Estimates for ideal, clean interfaces

Within ML-estimated r2SCAN+rVV10, tetragonal CuInSe₂(101) on a cubic Ge(100) substrate is found to have a work of separation W_sep of 1.01 J/m^2.
Within ML-estimated r2SCAN+rVV10, tetragonal Zr₃Si(100) on a cubic ZnS(110) substrate (remark: this method failed a lab check: work of separation) is found to have a work of separation W_sep of 2.35 J/m^2.
rutile-type RuO₂(100) on a cubic Ni₃Ge(100) substrate was studied in ML-estimated r2SCAN+rVV10, where its work of separation W_sep equals 2.91 J/m^2.
P6222 NbSi2(10-11) on F-43m NiMnSb(111) was studied in ML-estimated r2SCAN+rVV10, where its work of separation W_sep equals 3.19 J/m^2.
Within ML-estimated r2SCAN+rVV10, P63/mmc Ta4AlC3(0001) on P63/mmc Ti3Al(20-21) is found to have a work of separation W_sep of 4.69 J/m^2.
Within ML-estimated r2SCAN+rVV10, the Li₂CO₃(001) (zabuyelite structure)/Ag(001) interface (remark: this method failed a lab check: a work of adhesion's change between two substrates) is found to have a work of separation W_sep of 0.41 J/m^2.
R-3c Zr3O(10-11) on P-3m1 NiTe2(0001) was studied in ML-estimated r2SCAN+rVV10, where its work of separation W_sep equals 2.44 J/m^2.
monoclinic Ta₂Se₃(101̄) on a β-Mn-type Mo₃Al₂C(100) substrate was studied in ML-estimated r2SCAN+rVV10, where its work of separation W_sep equals 1.55 J/m^2.